Estimated by a model fitted to DFT

| compound | theory | remark | result |
|---|---|---|---|
| Pt2Ge(10-10)/PbSe(100) interface | surrogate r2SCAN+rVV10 | this method failed a lab check: work of separation | work of interfacial separation 1.2 J m-2 |
| Pa(101)/Gd2BiO2(001) interface | surrogate r2SCAN+rVV10 | - | work of interfacial separation 3.16 J m-2 |
| Ni3Sn4(100)/ZrB12(100) interface | surrogate r2SCAN+rVV10 | - | work of interfacial separation 3.12 J m-2 |
| FePt(001)/InTe(111) interface | surrogate r2SCAN+rVV10 | - | work of interfacial separation 2.38 J m-2 |
| Pm-3n Nb3Te(100) on Fd-3m Si(100) | surrogate r2SCAN+rVV10 | this method failed a lab check: work of separation | work of interfacial separation 3.39 J m-2 |
| Cmcm Nb2B3(010) on P63mc ZnO(10-10) | surrogate r2SCAN+rVV10 | this method failed a lab check: work of separation | work of interfacial separation 2.36 J m-2 |
| Sc3InN(110)/Ta3B2(100) interface | surrogate r2SCAN+rVV10 | - | work of interfacial separation 3.41 J m-2 |
| Fm-3m ErSb(100) on Pm-3m Ni3Si(100) | surrogate r2SCAN+rVV10 | - | work of interfacial separation 2.79 J m-2 |
| TiN(001) bonded to C54-structured TiSi2(001) | surrogate r2SCAN+rVV10 | this method has passed no lab check, and failed one on pairs that react | work of separation (WoS) 1.94 J m-2 |
| Ti5Si4(001)/Mo3Ga(110) interface | surrogate r2SCAN+rVV10 | - | work of interfacial separation 4.72 J m-2 |
| ScB12(111)/MgTiO3(0001) interface | surrogate r2SCAN+rVV10 | this method failed a lab check: work of separation | work of interfacial separation 1.24 J m-2 |
| Cu3NbSe4(100)/SrHCl(001) interface | surrogate r2SCAN+rVV10 | - | work of interfacial separation 0.56 J m-2 |
| V(110)/KO(111) interface | surrogate r2SCAN+rVV10 | this method failed a lab check: work of separation | work of interfacial separation 0.47 J m-2 |
| Cu(001) bonded to AlF3(10−10) | surrogate r2SCAN+rVV10 | this method failed a lab check: a work of adhesion's change between two substrates | work of separation (WoS) 0.26 J m-2 |
| CsN3(101)/AlInN2(110) [wurtzite (10-10)] interface | surrogate r2SCAN+rVV10 | - | work of interfacial separation 0.82 J m-2 |
| CdTe(111)B/K2S(111) interface | surrogate r2SCAN+rVV10 | - | work of interfacial separation 0.67 J m-2 |
| HfC(100)/HoTe(100) interface | surrogate r2SCAN+rVV10 | - | work of interfacial separation 1.13 J m-2 |
| Cr2AlC(10-10)/NiS(11-20) interface | surrogate r2SCAN+rVV10 | - | work of interfacial separation 1.7 J m-2 |
| PtIn2(110)/Rb2O(110) interface | surrogate r2SCAN+rVV10 | this method failed a lab check: work of separation | work of interfacial separation 1.31 J m-2 |
| Ru7B3(11-20)/Fe(110) interface | surrogate r2SCAN+rVV10 | - | work of interfacial separation 4.94 J m-2 |
| FePd(101)/YAg(110) interface | surrogate r2SCAN+rVV10 | - | work of interfacial separation 3.05 J m-2 |
| KO(110)/SrF2(110) interface | surrogate r2SCAN+rVV10 | - | work of interfacial separation 0.51 J m-2 |
| NbIr(100)/TaS2(0001) interface | surrogate r2SCAN+rVV10 | - | work of interfacial separation 2.99 J m-2 |
| Cu(110)/Sr4P2O(110) interface | surrogate r2SCAN+rVV10 | this method failed a lab check: work of separation | work of interfacial separation 1.46 J m-2 |
| Ta2C(0001)/Cu15Si4(110) interface | surrogate r2SCAN+rVV10 | - | work of interfacial separation 4.22 J m-2 |
| Fd-3m LuRh2(100) on P63/mmc BN(0001) | surrogate r2SCAN+rVV10 | this method failed a lab check: work of separation | work of interfacial separation 0.77 J m-2 |
| I4/mcm Mo2B(001) on F-43m ZnSe(110) | surrogate r2SCAN+rVV10 | this method failed a lab check: work of separation | work of interfacial separation 2.28 J m-2 |
| SrPd2(100)/Ba2ZnO3(001) interface | surrogate r2SCAN+rVV10 | this method failed a lab check: work of separation | work of interfacial separation 1.34 J m-2 |
| Ti3InN(100)/TiB2(10-12) interface | surrogate r2SCAN+rVV10 | - | work of interfacial separation 4.46 J m-2 |
| V3S(101)/HfRu(110) interface | surrogate r2SCAN+rVV10 | - | work of interfacial separation 3.59 J m-2 |
| YGe3(001)/LaGa2(10-11) interface | surrogate r2SCAN+rVV10 | - | work of interfacial separation 1.7 J m-2 |
| VB(010)/LaPt2(100) interface | surrogate r2SCAN+rVV10 | - | work of interfacial separation 3.53 J m-2 |